## amorphous Na21.8Si16.8B6.8O54.6
ML-r2SCAN with HSE06's shift results
remark: a learned potential made the glass; this method failed a lab check
predicted Tauc gap: 5.57 eV

## amorphous GaGeSe (atomic ratio Ga:Ge:Se = 24:39:37)
ML-r2SCAN with HSE06's shift results
remark: a learned potential made the glass; this method failed a lab check
predicted Tauc gap: 0.84 eV

## amorphous Hf59Mg35Al6 oxide
ML-r2SCAN with HSE06's shift results
remark: a learned potential made the glass; this method failed a lab check
predicted Tauc gap: 5.61 eV

## amorphous AlTeSe (atomic ratio Al:Te:Se = 51:22:27)
ML-r2SCAN with HSE06's shift results
remark: a learned potential made the glass; this method failed a lab check
predicted Tauc gap: 1.92 eV

## amorphous Nb50Hf43Zn7 oxide
ML-r2SCAN with HSE06's shift results
remark: a learned potential made the glass; this method failed a lab check
predicted Tauc gap: 4.30 eV

## amorphous B16.7Al9.6Nb8.5Mg2.2O63
ML-r2SCAN with HSE06's shift results
remark: a learned potential made the glass; this method failed a lab check
predicted Tauc gap: 4.55 eV

## amorphous Al–La–O–N (31.2 at.% Al, 13.4 at.% La, 32.7 at.% O and 22.7 at.% N)
ML-r2SCAN with HSE06's shift results
remark: a learned potential made the glass; this method failed a lab check
predicted Tauc gap: 4.00 eV

## amorphous Al56B36Ti8 oxide
ML-r2SCAN with HSE06's shift results
remark: a learned potential made the glass; this method failed a lab check
predicted Tauc gap: 4.29 eV